Ta3AgSi in P21/m by ML-DFT-PBEsol → average volume per atom 16.5 A^3/atom
Ni2SiSb in Pmn21 by ML-r2SCAN+rVV10 → average volume per atom 14.6 A^3/atom